Machine-learning estimates, not calculations

According to estimated r²SCAN+rVV10, CoGa(110) on top of Sr(10-11) has a W_sep of 2.05 J m-2.
According to estimated r²SCAN+rVV10, In(101) on top of BN(110) (zinc blende type) (remark: this method failed its lab check) has a W_sep of 0.64 J m-2.
According to estimated r²SCAN+rVV10, Pm-3m SmRh(100) on Ama2 Sr2SnS4(100) (remark: this method failed a lab check: work of separation) has a W_sep of 1.83 J m-2.
According to estimated r²SCAN+rVV10, K(110) on TiSi-ended Ti5Si3(0001) (Mn5Si3 structure) (remark: this method has passed no lab check, and failed one on pairs that react) has a W_sep of 0.97 J m-2.
At the estimated r²SCAN+rVV10 level, MoSi2(101) on top of Ni3P(110) shows a W_sep of 3.33 J m-2.
According to estimated r²SCAN+rVV10, Nb2O5(100) on top of TeO3(0001) has a W_sep of 1.85 J m-2.
At the estimated r²SCAN+rVV10 level, Pm-3m Pd3Sn(110) on Fm-3m NiSi2(110) shows a W_sep of 3.44 J m-2.
According to estimated r²SCAN+rVV10, P42/mnm GeO2(100) on Pn-3m Cu2O(110) has a W_sep of 1.05 J m-2.
At the estimated r²SCAN+rVV10 level, Cr2AlC(0001) on top of ZrTe(11-20) shows a W_sep of 2.91 J m-2.
According to estimated r²SCAN+rVV10, Fe(110) on top of NbRuSb(110) (remark: this method failed a lab check: work of separation) has a W_sep of 3.83 J m-2.
At the estimated r²SCAN+rVV10 level, Fd-3m LiZn(100) on R-3m SrCN2(01-12) (remark: this method failed a lab check: work of separation) shows a W_sep of 0.63 J m-2.
At the estimated r²SCAN+rVV10 level, TiSe(10-10) on top of ZrRh3(100) shows a W_sep of 3.01 J m-2.